Please note that all values here are machine-learned estimates of the indicated method's results, not actual calculations or measurements. Some random noise has been added.

The predicted complex binding energy (neutral defects, positive means attraction) for a selenium atom occupying an oxygen lattice site neighboring a calcium atom occupying a titanium lattice site in rutile titania, using ML-DFT-HSE06, is 0.7 eV.
The ML-DFT-HSE06 value of the binding energy (positive if they attract) (between neutral defects) for cadmium substituting for zinc paired with nitrogen substituting for tellurium in zinc-blende ZnTe is 0.67 eV.
Q: What is the ML-DFT-HSE06 association energy (positive = bound) for neutral defects for a Zr–Al defect pair (Zr_{B}–Alᵢ) in cubic boron monoarsenide (#216)? A: 1.8 eV.
Density functional theory with ML-DFT-HSE06 puts the binding energy (neutral defects, positive if bound) for the Auᵢ-Naᵢ complex in beta-gallium sesquioxide (C2/m, monoclinic) at 2.17 eV.
With ML-DFT-HSE06, the binding energy (positive if they attract) (between neutral defects) for a vacancy of Ga next to interstitial Nb in CuAu-I ordered InGaAs2 (P-4m2, an ordered alloy) is 3.7 eV.
Entry for Ba on Mo's site next to Re on Mo's site in 2H-MoS2 (P63/mmc): ML-DFT-HSE06 pair binding energy for neutral pair from neutral constituents (positive = bound) = 0.4 eV.
For a pair made of an O vacancy and Cl at an interstitial site in C-type Y2O3, the association energy (neutral pair from neutral constituents, energy released on pairing) at the ML-DFT-HSE06 level of theory is about 7.50 eV.
Property: binding energy for neutral defects (> 0 is attractive); system: the Ru–C complex (Ru_{i}–C_{O}) in baddeleyite (zirconium dioxide); ML-DFT-HSE06 value: 4.4 eV.
ML-DFT-HSE06 binding energy (positive if they attract) (between neutral defects) for the Sb<sub>O</sub>–Si<sub>Ti</sub> center in anatase titanium(IV) oxide (I4<sub>1</sub>/amd): about 0.4 eV.
The ML-DFT-HSE06 value of the pairing energy (> 0 is attractive) for neutral pair from neutral constituents for a pair made of an interstitial Cu atom and a F dopant on an O site in Si2N2O (Cmc21) is about 0.5 eV.
With ML-DFT-HSE06, the binding energy of the complex (energy released on pairing) for neutral defects for Be on Ga's site next to interstitial Li in β-Ga2O3 (C2/m) is about 4.1 eV.
With exchange and correlation described by ML-DFT-HSE06, the binding energy (positive if they attract) (between neutral defects) for platinum at an interstitial site paired with strontium at the tungsten position in 2H-tungsten diselenide (P63/mmc) is 2.1 eV.
When a defect pair of Bi incorporated on the Ti sublattice and a H interstitial defect (Bi<sub>Ti</sub>–H<sub>i</sub>) in rutile (O<sub>2</sub>Ti) is treated with ML-DFT-HSE06, the binding energy E<sub>b</sub> for neutral pair from neutral constituents (energy released on pairing) is 0.8 eV.
Checked the ML-DFT-HSE06 association energy (energy released on pairing) for neutral defects for the Cl_i-Sn_In complex in CuAu-I ordered As2GaIn (No. 115, ordered alloy phase) and got 0.4 eV.
We consider a Sb–vacancy defect pair (Sb_Sc–V_O) in cubic O3Sc2, for which the ML-DFT-HSE06 complex binding energy (neutral defects, > 0 is attractive) is 1.7 eV.
For reference, the ML-DFT-HSE06 binding energy for neutral pair from neutral constituents (energy released on pairing) for a B substitutional on Al paired with Ni in an interstitial position (B$_\text{Al}$–Ni$_\text{i}$) in zinc-blende AlAs is 0.16 eV.
For reference, the ML-DFT-HSE06 binding energy (positive if they attract) (between neutral defects) for Ge_Mo–Si_S in 2H-moly disulfide is 0.9 eV.
The binding energy (positive if they attract) (between neutral defects) for the Fe_W–Bi_S complex in 2H-S2W, according to ML-DFT-HSE06, is 1.0 eV.
